These calculated values have been blurred a little, so none is exact.

The approximate r2SCAN (VASP, on a learned potential's structure, mesh ang: 32) segregation energy per defect for a Σ5(310) grain boundary in Mo with O in hole 1 is -2.15 eV.
Note on the Sb-doped a-Ti0.50(Si,Ge)0.50/Si0.5Ge0.5 interface (sample 21, dopant on Si site 2 of the film, next to 4 Ti, 2 Ge and 1 Si): segregation energy from the bulk with approximate r2SCAN (VASP, relaxed) is about -1.4 eV.
The migration barrier (in all three dimensions) obtained with approximate r2SCAN for H migration by the interstitial mechanism in ZnSe (F-43m, zinc-blende, charge -1) is 1.25 eV.
The approximate r2SCAN functional places the transition level above valence band (0/-1) for Va_N-H_i in AlN at about 3.80 eV.
In this work, the hole barrier from the first layer into the second for Zn0.3125Cd0.6875Te/CdSe0.375Te0.625 on CdTe(001) at the approximate HSE06 + spin-orbit coupling level is about 0.07 eV.
The entry for Al_Si-Va_Si in 4H-SiC (P63mc) (remark: Al_Si–v_Si(-1) can rearrange into a lower defect; Al_Si–v_Si can rearrange into a lower defect; v_Si can rearrange into a lower defect) records the approximate HSE06 binding energy (positive if they attract) (Al_Si(-1) + v_Si(0) → Al_Si–v_Si(-1)) as about -0.40 eV.
The table lists the approximate HSE06 binding energy (positive if they attract) (between neutral defects) for Ge on Al's site next to interstitial H in wurtzite AlN (P63mc) as 3.46 eV.
The entry for vacancy-mediated manganese diffusion on the nickel sublattice in Ni records the approximate r2SCAN migration barrier (in all three dimensions) as about 1.2 eV.
Using approximate r2SCAN, we find that the segregation energy (from the interior of Si0.5Ge0.5) for C_Ge or C_Si at the Si0.5Ge0.5/Ge(001) heterointerface (incorporated dose: 1.55x10^14 at/cm2) (remark: the alloy is an ordered stand-in) is about -0.1 eV.
Within the approximate r2SCAN approximation, the migration barrier (within the (0 0 1) plane) for diffusion of interstitial molybdenum in hexagonal La2O3 (P-3m1, net charge +6) takes the value 1.57 eV.
Next is Ti on Al's site next to Zr on Al's site in alpha-Al2O3 (R-3c), where approximate HSE06 puts the transition level below conduction band (+2/+1) at 4.79 eV.
This section concerns vacancy-mediated rhenium diffusion on the titanium sublattice in hcp Ti (P63/mmc), whose solute-vacancy binding energy (positive if they attract) in approximate r2SCAN is about 0.26 eV.
For the metastable transition level below conduction band (-1/-2) for Mg on Hf's site next to Zr on Hf's site in monoclinic HfO2 (P21/c), the approximate HSE06 value is 4.73 eV.
In the case of N_O-W_In in ZnGaInO4 (P2/m, ordered alloy structure), the binding energy (positive if they attract) (between neutral defects) from approximate HSE06 is 1.9 eV.
For Pb in place of Ge or Si at the interface of Si0.5Ge0.5 on Si(110) (0.6×10¹⁴ per cm²) (remark: the alloy is an ordered stand-in), the shift of the band offsets (Si0.5Ge0.5 less Si) expected from approximate r2SCAN is 0.01 eV.
Question: For F as an interstitial at the interface of Si0.5Ge0.5 on Ge(001) (1.55×10¹⁴ per cm²) (remark: the alloy is an ordered stand-in), what is the segregation energy (from the interior of Ge) in approximate r2SCAN? Answer: -0.29 eV.
The binding energy (positive if they attract) (between neutral defects) for N_O-Va_O in rhombohedral perovskite AlLaO3, according to approximate HSE06, is 2.5 eV.
